Neither calculated nor measured, every value below is a machine-learned model's estimate of what the named method would find. Some random noise has been added.

The short answer is that the estimated r2SCAN+rVV10 impurity-modified work of separation for Ba(110)/MoC(10$\bar{1}$0) with 1.33 ML of N between film and substrate (remark: this method has passed no lab check, and failed one on pairs that react) is about 2.0 J m⁻².
The entry for an interface holding 10.7 atoms/nm² of Mn between Co(0001) and rutile-type TiO$_2$(101) (remark: this method failed a lab check: a work of adhesion's change between two substrates) records the estimated r2SCAN+rVV10 relaxed separation energy per unit area as 1.5 J m⁻².
Within the estimated r2SCAN+rVV10 approximation, the relaxed separation work (lower of the values for leaving the impurity on the film or on the substrate) for the Bi(0001)/ZrSiO$_4$(101) junction incorporating an amount of Zr equivalent to 2.00 ML (remark: this method failed a lab check: a work of adhesion's change between two substrates) takes the value about 1.95 J m⁻².
In estimated hybrid DFT (HSE06), the binding energy (positive if they attract) (between neutral defects) associated with the S–Mg complex (S_i–Mg_Ge) in zinc blende SiGe (alloy in an ordered configuration) is 1.8 eV.
In the estimated hybrid DFT (HSE06) description of an indium atom occupying a germanium lattice site complexed with an antimony atom occupying a germanium lattice site in zinc-blende SiGe (chemically ordered alloy), the pairing energy (neutral pair from neutral constituents, energy cost of separating the pair) is 1.4 eV.
In the estimated hybrid DFT (HSE06) description of the 1NN complex of an added vanadium atom on top of the layer with Br at a site normally held by Se in WSe$_2$ monolayer, the association energy (energy released on pairing, with all species neutral) is 2.7 eV.
For the binding energy (positive if they attract) (between neutral defects) of a pair made of a bismuth-for-sulfur substitution and a vanadium-for-zinc substitution in zincblende ZnS, estimated hybrid DFT (HSE06) yields 3.6 eV.
If you need the Eb for neutral pair from neutral constituents (energy cost of separating the pair) for the Cr_W–F_i complex in tungstenite (WS2) (P63/mmc, hexagonal), estimated hybrid DFT (HSE06) gives about 1.0 eV.
Result for Si on a host lattice site at the buried interface of Ni$_3$Ge-covered Ge(100) (remark: an idealized interface), estimated DFT (r2SCAN) level, best-site segregation energy (interface minus semiconductor interior): about -0.59 eV.
Estimated DFT (r2SCAN) puts the segregation energy (best interface site versus semiconductor bulk, negative values favour pile-up) for one Hf atom in an interstitial position at the Hf$_5$Ge$_3$/Ge(111) interface (remark: an idealized interface) at about -2.8 eV.
